Predictions of a model fitted to DFT for materials that may not exist (not first-principles results)

With ML-r2SCAN+rVV10 with HSE06 band edges, we obtain for monolayer MoS2 on PtTe2 (remark: this method failed a lab check) a ΦBn of 0.35 eV.
With ML-HSE06, we obtain for Ho on Zn's site in YZnB5O10 (P21/c) (remark: further charges may be stable; 4f levels left out) a (0/1+) CTL above the VBM of 5.95 eV.
Calculations on Ca5PrPd6 (Cmmm) with ML-r2SCAN yield a formation energy from the elements of -0.69 eV/atom.
With ML-r2SCAN+rVV10 with HSE06 band edges, we obtain for the sodium oxide (111)/lanthanum tantalate (011) heterojunction, lattice match 2 a valence band offset (film relative to the substrate) of 1.76 eV.
Calculations on D019 MoIr3 with ML-r2SCAN yield an intrinsic resistivity at 300 K of 15.2 uOhm cm.
Calculations on non-crystalline Ta0.55Hf0.45O2.275 with ML-r2SCAN+rVV10 (remark: a learned potential made the glass) yield a per-atom formation energy of -3.32 eV/atom.
Calculations on TlBiMo2O8 (P-3m1) with ML-r2SCAN yield a mh* of 2.35 m0.
Calculations on Hf2MnGa2 (C2/m) with ML-r2SCAN yield a predicted band gap of 0.00 eV.
Calculations on S_Sc in CsScS2O8 (P-3m1) (optimal growth conditions for forming the defect) with ML-r2SCAN with HSE06 band edges (remark: further charges may be stable) yield a ΔHf (EF = E_VBM + Eg/2) of 1.36 eV.
With ML-r2SCAN+rVV10 with HSE06 band edges, we obtain for the tin telluride (100)/germanium selenide (001) heterojunction a valence band offset (film relative to the substrate) of 0.66 eV.
With ML-r2SCAN+rVV10, we obtain for the (0001) surface of InAgBi2Te3S2 (R3m) an E_surf of 0.27 J m-2.
With ML-r2SCAN+rVV10, we obtain for non-crystalline ZrOxNy (O:N = 38:62) (remark: a learned potential made the glass) a ρ of 5.58 g/cm3.